amorphous 91.9GeO2-8.1Y2O3 (mol%) by ML-r2SCAN with HSE06's shift (remark: a learned potential made the glass; this method failed a lab check) → predicted optical gap E_opt from Tauc extrapolation 4.61 eV
Sr3Te2O9 in C2/m, No. 12 by ML-r2SCAN → rigidity modulus 49 GPa